Machine-learning estimates, not calculations

Calculations on the NaCl (110)/tetragonal BaTiO₃ (110) interface with estimated r2SCAN+rVV10 yield a work of separation of 0.94 J/m².
With estimated r2SCAN+rVV10, we obtain for P-3m1 ZrTe2(0001) on P4/mmm K2PdCl4(100) (remark: this method failed a lab check: work of separation) a work of separation of 0.19 J/m².
With estimated r2SCAN+rVV10, we obtain for the PaIr₃ (110)/TaS₂ (0001) interface a work of separation of 2.37 J/m².
With estimated r2SCAN+rVV10, we obtain for the Ba₂ZnAs₂ (110)/LaCuOSe (100) interface a work of separation of 0.75 J/m².